| crystal | method | valence band offset ΔEv (positive if lower in KAuO₂) [eV] |
|---|---|---|
| SiO₂(100) (I4̄2d) grown on KAuO₂(010) (Pmmm) | ML-r2SCAN+rVV10 with HSE06 band edges | -5.12 |